# Approximate values from a learned model for materials that may not exist (not first-principles results)

Q: What does ML-DFT (r2SCAN) give for Mg0.59Ga0.41O1.2 glass (remark: a learned potential made the glass)?
A: The ΔEf is -2.5 eV per atom.

Q: What does ML-DFT (r2SCAN) give for amorphous Si48Al37Y15 oxide (remark: a learned potential made the glass)?
A: The ΔEf is -3.1 eV per atom.

Q: What does ML-DFT (r2SCAN) give for tantalum silicon yttrium titanium oxynitride glass (Ta0.38Si0.36Y0.17Ti0.09O1.258N0.565) (remark: a learned potential made the glass)?
A: The ΔEf is -2.4 eV per atom.

Task: estimate the ML-DFT (r2SCAN) result for Mg0.53Si0.38La0.05Ta0.04O1.47 glass (remark: a learned potential made the glass).
Answer: ΔEf -3.0 eV per atom

Task: estimate the ML-DFT (r2SCAN) result for amorphous S65Sc30Ti5 oxynitride with 12% N (remark: a learned potential made the glass).
Answer: ΔEf -2.4 eV per atom

Q: What does ML-r2SCAN+D3 give for S0.46As0.2Se0.18Ge0.16 glass (remark: a learned potential made the glass)?
A: The ΔEf is -0.1 eV per atom.

Q: What does ML-r2SCAN+D3 give for Se0.83Te0.17 glass (remark: a learned potential made the glass)?
A: The ΔEf is 0.1 eV per atom.

Task: estimate the ML-DFT (r2SCAN) result for amorphous Si73Ta21Ti6 oxynitride with 26% N (remark: a learned potential made the glass).
Answer: ΔEf -2.3 eV per atom